Product: MgPdGa$_2$
ML-estimated Debye temperature: 158 kelvin
Product: Ti$_{0.94}$Nb$_{0.06}$C
ML-estimated Debye temperature: 919 kelvin